Rough figures, taken from calculations and perturbed at random

Ca replacing a Hf atom paired with a vacancy on the O site in monoclinic HfO2 was studied in approximate HSE06 (remark: the host may rearrange around Ca_Hf–v_O(+2); a lower state of Ca_Hf–v_O(+2) may be missing; the host may rearrange around Ca_Hf(0)), where its binding energy of the complex formed via Ca_Hf(0) + v_O(+2) → Ca_Hf–v_O(+2) equals 0.57 eV.
Within approximate r2SCAN, Cr(i) carrying total charge +1 in SiC in P63mc (4H, unpaired electrons: 1) (remark: If the spin changes on the way, to 3 unpaired electrons, the barrier in r2SCAN could be as low as 3.01 eV; If the spin changes on the way, to 3 unpaired electrons, the barrier in HSE06 could be as low as 3.01 eV; If the spin changes on the way, to 5 unpaired electrons, the barrier in r2SCAN in the smaller cell could be as low as 3.12 eV) is found to have a hopping barrier for long-range diffusion (within the (0 0 1) plane) of 3.49 eV.